Machine-learning estimates, not calculations

According to ML-estimated r²SCAN+rVV10, Im-3m Na(111) on P63/mmc AgCoO2(0001) (remark: this method failed a lab check: work of separation) has a work of separation W_sep of 3 J/m^2.
At the ML-estimated r²SCAN+rVV10 level, cubic ZnS(100) on a tetragonal Sr₄P₂O(001) substrate shows a work of separation W_sep of 1.4 J/m^2.
According to ML-estimated r²SCAN+rVV10, I41/amd Sn(100) on R32 Ni3Se2(01-12) has a work of separation W_sep of 0.7 J/m^2.
According to ML-estimated r²SCAN+rVV10, cubic TiIr₃(110) on a monoclinic MoO₂(010) substrate has a work of separation W_sep of 2.3 J/m^2.
At the ML-estimated r²SCAN+rVV10 level, P6/mmm NbB2(0001) on Im-3m Fe(111) shows a work of separation W_sep of 4.9 J/m^2.
At the ML-estimated r²SCAN+rVV10 level, rock-salt GdSb(100) on a hexagonal ScB₂(10-11) substrate shows a work of separation W_sep of 1.6 J/m^2.
According to ML-estimated r²SCAN+rVV10, cubic KCl(110) on a tetragonal PbTiO₃(210) substrate has a work of separation W_sep of 0.7 J/m^2.
At the ML-estimated r²SCAN+rVV10 level, P63/mmc Mg(10-10) on Fddd TiSi2(001) shows a work of separation W_sep of 1.7 J/m^2.
According to ML-estimated r²SCAN+rVV10, tetragonal Ti₅Se₄(110) on an orthorhombic Cu₃Sn(001) substrate has a work of separation W_sep of 1 J/m^2.
At the ML-estimated r²SCAN+rVV10 level, rhombohedral InSe(0001) on a rhombohedral CrI₃(0001) substrate shows a work of separation W_sep of 0.3 J/m^2.
According to ML-estimated r²SCAN+rVV10, fcc Rh(111) on a MAX-phase V₂GaC(0001) substrate has a work of separation W_sep of 6.3 J/m^2.
According to ML-estimated r²SCAN+rVV10, fcc Ni(110) on an orthorhombic ScAlO₃(100) substrate (remark: this method failed a lab check: work of separation) has a work of separation W_sep of 2 J/m^2.
At the ML-estimated r²SCAN+rVV10 level, orthorhombic V₃B₄(110) on a cubic MgAu(100) substrate shows a work of separation W_sep of 2.6 J/m^2.
According to ML-estimated r²SCAN+rVV10, hexagonal TaSi₂(10-10) on an orthorhombic Y₃Ge₄(001) substrate has a work of separation W_sep of 2.6 J/m^2.
At the ML-estimated r²SCAN+rVV10 level, tetragonal Co₂B(110) on a hexagonal Sc₂O₂S(0001) substrate (remark: this method failed a lab check: work of separation) shows a work of separation W_sep of 1.7 J/m^2.
At the ML-estimated r²SCAN+rVV10 level, hexagonal BaAgP(10-10) on a cubic NaBr(110) substrate shows a work of separation W_sep of 0.4 J/m^2.
At the ML-estimated r²SCAN+rVV10 level, tetragonal AlInAs₂(100) [zincblende (110)] on a cubic CsPbCl₃(100) substrate shows a work of separation W_sep of 0.6 J/m^2.
At the ML-estimated r²SCAN+rVV10 level, Cmcm ZrGe2(010) on P4/nmm ZrS(001) shows a work of separation W_sep of 1.5 J/m^2.
At the ML-estimated r²SCAN+rVV10 level, the Ti(0001)–SiO₂(100) (rutile structure) interface (remark: this method failed a lab check: a work of adhesion's change between two substrates) shows a work of separation W_sep of 2.2 J/m^2.
At the ML-estimated r²SCAN+rVV10 level, tetragonal NbAs(101) on an orthorhombic NiSi(011) substrate shows a work of separation W_sep of 2.5 J/m^2.
According to ML-estimated r²SCAN+rVV10, I4/mcm Ta5Si3(110) on Pm-3m LaMg(110) has a work of separation W_sep of 2.8 J/m^2.
At the ML-estimated r²SCAN+rVV10 level, tetragonal NbPd₃(001) on an antifluorite Li₂O(111) substrate (remark: this method failed a lab check: work of separation) shows a work of separation W_sep of 1.4 J/m^2.
At the ML-estimated r²SCAN+rVV10 level, CsCl-type PrCd(100) on a rock-salt HoS(100) substrate shows a work of separation W_sep of 1.7 J/m^2.
At the ML-estimated r²SCAN+rVV10 level, fcc Au(110) on a monoclinic NbSb₂(20-1) substrate shows a work of separation W_sep of 1.8 J/m^2.
According to ML-estimated r²SCAN+rVV10, bcc Nb(100) on a cubic MgTe₂(100) substrate (remark: this method failed a lab check: work of separation) has a work of separation W_sep of 2.7 J/m^2.
According to ML-estimated r²SCAN+rVV10, cubic Nb₃Sn(111) on an A15 Nb₃Te(111) substrate has a work of separation W_sep of 4.5 J/m^2.
At the ML-estimated r²SCAN+rVV10 level, rock-salt TbAs(100) on a tetragonal TiAl₃(001) substrate shows a work of separation W_sep of 1.9 J/m^2.
At the ML-estimated r²SCAN+rVV10 level, orthorhombic Bi₂S₃(100) on a rhombohedral LaCuO₂(01-12) substrate shows a work of separation W_sep of 0.5 J/m^2.
According to ML-estimated r²SCAN+rVV10, orthorhombic CaZrO₃(001) on a sillenite Bi₁₂GeO₂₀(110) substrate has a work of separation W_sep of 1 J/m^2.
At the ML-estimated r²SCAN+rVV10 level, monoclinic MoO₂(100) on a spinel Mg₂GeO₄(111) substrate (remark: this method failed a lab check: work of separation) shows a work of separation W_sep of 2.8 J/m^2.
At the ML-estimated r²SCAN+rVV10 level, tetragonal Cr₅B₃(101) on a chalcopyrite CaGeN₂(001) substrate (remark: this method failed a lab check: work of separation) shows a work of separation W_sep of 3.3 J/m^2.
At the ML-estimated r²SCAN+rVV10 level, P-3m1 TiSe2(0001) on Pmmn Cu3Sn(100) shows a work of separation W_sep of 0.7 J/m^2.